# Values estimated by a neural network for known or invented materials (not simulated directly)

ML-r2SCAN gives Mo2Mg5In in Amm2, orthorhombic (remark: probably metallic, and in good metals electrons carry most of the heat) a glass limit of κ_lat of 0.90 W/m-K.
ML-r2SCAN shifted to the HSE06 gap gives Ca2LaInTe4 in I4/mmm, tetragonal a birefringence in the long-wavelength limit of 0.260.